Machine-learning estimates, not calculations

formula & theory & remark & work of separation [J/m²] \\
\hline
Nb (100)/NiF2 (100) junction & ML-estimated r2SCAN+rVV10 & this method failed a lab check: work of separation & 1.3 \\
P42/mnm ZnF2(101) on Pnma CaSnO3(010) & ML-estimated r2SCAN+rVV10 & - & 0.99 \\
BaTe (100)/FeSi (100) junction & ML-estimated r2SCAN+rVV10 & - & 1.04 \\
HoRh (111)/BaSnO3 (100) junction & ML-estimated r2SCAN+rVV10 & this method failed a lab check: work of separation & 3.13 \\
IrGe (001)/Re (0001) junction & ML-estimated r2SCAN+rVV10 & - & 3.72 \\
WB (001)/Ni3B (010) junction & ML-estimated r2SCAN+rVV10 & - & 5.51 \\
Sn (110)/Bi2O2Te (112) junction & ML-estimated r2SCAN+rVV10 & this method failed a lab check: work of separation & 0.61 \\
Ni3Ge (110)/Al (111) junction & ML-estimated r2SCAN+rVV10 & - & 4.62 \\